Surrogate-model predictions

surrogate HSE06 run on θ-Al2O3, beryllium substituting for aluminum paired with hafnium in place of one aluminum atom (remark: shallow levels aren't counted) finished: energy of the -1/-2 transition below the conduction band bottom = 0.35 eV
surrogate HSE06 run on zinc-blende BAs, F_As-N_As pair (remark: shallow levels aren't counted) finished: ε(0/-1) measured down from the conduction band edge = 0.44 eV
ML-HSE06 run on alpha-quartz GeO2 (space group P3121), extra C atom between lattice sites adjacent to one O atom in an interstitial position (remark: shallow levels aren't counted) finished: energy of the -1/-2 transition below the conduction band bottom = 0.15 eV
ML-predicted HSE06 run on hafnon, HfSiO4, nearest-neighbor pair of a V_Si vacancy and substitutional Zr on the Si sublattice (remark: shallow levels aren't counted) finished: transition level below conduction band (+1/0) = 6.4 eV
surrogate HSE06 run on monoclinic HfO2, extra, interstitial O atom beside a Mg_Hf substitution (remark: shallow levels aren't counted) finished: CBM-referenced depth of ε(0/-2) = 3.96 eV
ML-estimated HSE06 run on wurtzite GaN, extra, interstitial Cl atom beside a Sc_Ga substitution (remark: shallow levels aren't counted) finished: +1/0 transition level relative to the CBM (downward) = 0.91 eV
surrogate HSE06 run on α-quartz SiO2 (space group P3221), As on O's site next to Ge on Si's site (remark: shallow levels aren't counted) finished: charge transition level (+1/0) below the conduction band minimum = 5.08 eV
estimated HSE06 run on CaF2 (space group Fm-3m), Ge on Ca's site next to Mo on Ca's site (remark: shallow levels aren't counted) finished: ε(-2/-3) measured down from the conduction band edge = 0.7 eV